Surrogate-model predictions

ML-HSE06 run on 4H-silicon carbide (#186), molybdenum dopant on a carbon site complexed with an aluminum dopant on a silicon site (remark: shallow levels aren't counted) finished: (0/+1) defect level above the top of the valence band = 2.06 eV
ML-HSE06 run on InGaZnO4 (IGZO) (#10), manganese at an interstitial site complexed with a lutetium dopant on a zinc site, modeled as an ordered alloy (remark: shallow levels aren't counted) finished: (+2/+3) defect level above the top of the valence band = 1.69 eV